Estimates, from a fitted model

Columns: ML-estimated Debye temperature [kelvin]; ML-estimated formation enthalpy [eV/atom]; ML-estimated melting point [kelvin]
Rh₅FeZn₈Zr₂, 337 -0.52 1400
lithium aluminum disulfide (LiAlS₂), 420 -1.50 1500
SrAgSb2, 218 -0.58 1100
Zn₂CoCe, 236 -0.34 1100
BaMg3Se, 276 -0.82 1300
Tb₂Tl₆Te₁₅Hg₉, 119 -0.42 870
Ca₂CuTe₀.₉₇W₀.₀₃O₆, 466 -2.17 1700
HfRuNdSi, 264 -0.78 1800
BaBi2, 142 -0.76 1100
Lu₂In₀.₉Pb₀.₁Mg₂, 229 -0.35 1200
Mn7B3, 665 -0.31 1700
Pt₂SnNb, 156 -0.56 1700
Y3CrMoO6S3, 385 -2.69 1700
MgCo₀.₁₂₅Pd₁.₁₂₅Sb, 275 -0.64 1200
Zn₁₀Fe₂Eu, 311 -0.19 1100
TiW₂O₈, 336 -2.46 1600